Machine-learning estimates, not calculations

monoclinic ZrO2, Si occupying one O site and the Nb-on-Zr substitution on neighbouring sites by ML-predicted HSE06 (remark: shallow levels aren't counted) => -1/-2 level relative to the VBM 4.54 eV
HfO2 (space group Pca21), -6 state of substitutional Cu on the Hf sublattice diffusing with a Hf vacancy, polar orthorhombic by estimated HSE06 => diffusion barrier 2.37 eV
Hf0.5Zr0.5O2 in hafnia's polar orthorhombic form, with Hf and Zr in alternate (001) planes, single Cd atom replacing Zr adjacent to a vacancy left by a missing Zr atom by ML-predicted HSE06 (remark: shallow levels aren't counted) => -3/-4 ionization level above the VBM 2.13 eV
4H-SiC, As_C substitution next to substitutional titanium on the carbon sublattice by surrogate HSE06 => E_B (neutral) 0.45 eV
germanium, diffusing Hf interstitials with charge +2 by estimated HSE06 => diffusion barrier 1.59 eV
wurtzite GaN, N_Ga substitution next to a Sn_Ga substitution by estimated HSE06 (remark: shallow levels aren't counted) => ε(+3/+2) above the valence band maximum 0.19 eV
zinc-blende GaSb, nearest-neighbour configuration of one Hf atom in place of a host Ga atom and Se occupying one Sb site by surrogate HSE06 => binding energy (positive if they attract) (Hf_Ga(+1) + Se_Sb(+1) + 2 e⁻ → Hf_Ga–Se_Sb(0)) 0.37 eV
anatase (TiO2), K on Ti's site next to interstitial Cu by ML-HSE06 => binding energy (positive if they attract) (between neutral defects) 3.45 eV